According to ML-r²SCAN, TiPt<sub>2</sub>O<sub>6</sub> (P-31m, no. 162) has a mean electron mass of 0.97 electron masses.
At the ML-r2SCAN+U level, K6Sn2O5 (I-43m) shows a mean electron mass of 1.91 electron masses.
According to ML-r²SCAN, CaGaO2Cl (C2/m) has a mean electron mass of 0.42 electron masses.
According to ML-r²SCAN, UMg<sub>2</sub>Cs<sub>3</sub>S<sub>6</sub> (C2/m, no. 12) has a mean electron mass of 6.5 electron masses.
According to ML-r²SCAN, monoclinic calcium ruthenium vanadium oxide CaRuVO6 (C2/c) has a mean electron mass of 6.2 electron masses.
At the ML-r²SCAN level, Rb2Tl2OsO6 (P3m1) shows a mean electron mass of 1.69 electron masses.
According to ML-r2SCAN+rVV10, PbBaBr<sub>4</sub> (P2/m, no. 10) has a mean electron mass of 0.63 electron masses.
At the ML-r2SCAN+U level, MgTiMoO6 (P42nm) shows a mean electron mass of 2.03 electron masses.
At the ML-r2SCAN+rVV10 level, Sm(NO3)3 (P21/c) shows a mean electron mass of 4.2 electron masses.
At the ML-r²SCAN level, Rb2Np2SnF12 (Immm) shows a mean electron mass of 20.0 electron masses.
At the ML-r2SCAN+U level, FeVPO6 (P42nm) shows a mean electron mass of 8.5 electron masses.
According to ML-r²SCAN, ScLuSr<sub>2</sub>I<sub>2</sub>O<sub>12</sub> (Cm, no. 8) has a mean electron mass of 0.75 electron masses.
According to ML-r2SCAN+rVV10, LiAl2(OH)6Br (P2/m) has a mean electron mass of 0.46 electron masses.
According to ML-r2SCAN+U, CuFe<sub>2</sub>V<sub>4</sub>O<sub>14</sub> (P2<sub>1</sub>/c, no. 14) has a mean electron mass of 16.9 electron masses.
According to ML-r2SCAN+rVV10, PbBi2O5 (Pnma) has a mean electron mass of 0.70 electron masses.
According to ML-r2SCAN+U, LaYB<sub>2</sub>O<sub>6</sub> (Pmc2<sub>1</sub>, no. 26) has a mean electron mass of 6.4 electron masses.